# Approximate values from a learned model for known or invented materials (not first-principles results)

compound & space group & method & unscreened plasma energy (minimum over polarisation directions) [eV] \\
\hline
In2TiHf & Cmcm & ML-r2SCAN & 2.16 \\
Ba2Sr3Pd intermetallic & Immm & ML-r2SCAN & 1.79 \\
LuPdSn intermetallic & P-62m & ML-r2SCAN & 2.74 \\
Ag3LaNb3Pt2Zn3 & P4/mmm & ML-r2SCAN & 2.40 \\
Hf15ZrCoSn6 & Cmc21 & ML-r2SCAN & 1.50 \\
SrMn2Pt2 intermetallic & I4/mmm & ML-r2SCAN & 2.82 \\
barium lanthanum zinc silicide BaLaZn8Si4 & Cmmm & ML-r2SCAN & 3.00 \\
Zr2Pd3 intermetallic & Fdd2 & ML-r2SCAN & 2.25 \\
Cu5Sn & Cmmm & ML-r2SCAN & 7.93 \\
CuAuSb4 & P21/c & ML-r2SCAN & 4.49 \\
Mg4Pd4Pt5 & I4/m & ML-r2SCAN & 3.38 \\
Ba2La2Co3RhO11 & P-3c1 & ML-r2SCAN+U & 0.47 \\
iron oxide Fe3O & R-3m & ML-r2SCAN & 3.12 \\
barium palladium arsenide Ba6PdAs & C2/m & ML-r2SCAN+rVV10 & 1.36 \\
CrCo2ZnC & P4/mmm & ML-r2SCAN & 2.83 \\
barium rhodium fluoride Ba6RhF5 & Immm & ML-r2SCAN & 1.49 \\
AlGaCu2Hg intermetallic & P4/nmm & ML-r2SCAN & 5.93 \\
As3Au3Ga4Gd6Pd15 & R3m & ML-r2SCAN & 1.79 \\
Ti4Ge2NO & P-3m1 & ML-r2SCAN & 3.02 \\
Hf3MoAl8 intermetallic & R3m & ML-r2SCAN & 3.05 \\
zinc gallium carbide ZnGaC & Immm & ML-r2SCAN & 2.72 \\
LaScZn intermetallic & P4/nmm & ML-r2SCAN & 2.17 \\
Zr4PtLi & Pmc21 & ML-r2SCAN & 1.74 \\
NiTl2 & I4/mcm & ML-r2SCAN & 4.31 \\
cobalt nickel palladium arsenide CoNiPd2As2 & Ibam & ML-r2SCAN & 3.19 \\
cobalt gold germanide Co5Au6Ge & Immm & ML-r2SCAN & 4.01 \\
Mn6Cr & P4/nbm & ML-r2SCAN & 2.73 \\
Sr2Pd4Ge3Sb & P-4m2 & ML-r2SCAN & 2.57 \\
gold lithium silicide AuLi2Si2 & I4/mmm & ML-r2SCAN & 4.23 \\
Ba3Pt4Ga2 intermetallic & C2/m & ML-r2SCAN & 1.82 \\
YIn5Pd2 intermetallic & Immm & ML-r2SCAN & 4.39 \\
K8HfIn3Ag8 & R-3m & ML-r2SCAN & 1.47 \\